* CuZn(110)/MgCO3(10−14) interface: ML-r2SCAN+rVV10 with HSE06 band edges electron barrier 2.85 eV
* monoclinic KLiNpI3Br3 (C2/c, monoclinic): ML-r2SCAN+U+rVV10 hole mass 5.8 m_e
* monoclinic SiSeS (P2_1/c, monoclinic), F at the Si position: ML-hybrid DFT (HSE06) (remark: further charges may be stable) transition level above valence band (+1/0) 1.13 eV
* orthorhombic ordered CuTe0.75S0.25 (Pmn2_1, orthorhombic): ML-DFT (r2SCAN) formation energy -0.09 eV per atom
* SrCaGd2Pb2WO12 (Pc): ML-r2SCAN, quasi-harmonic to first order mean linear thermal expansion at 300 K by r2SCAN 8.4 10⁻⁶/K
* orthorhombic Rb3TaSe4 (Pnma, orthorhombic): ML-r2SCAN+rVV10 (remark: without LO-TO splitting) highest zone-center phonon 298 cm⁻¹
* tetragonal ordered Hf0.5Ti0.5Th2O6 (I-42m, tetragonal): ML-r2SCANh (remark: without LO-TO splitting) highest zone-center phonon 743 cm⁻¹
* monoclinic Bi2BeAlBO7 (P2_1, monoclinic): ML-DFT (r2SCAN) predicted band gap 3.24 eV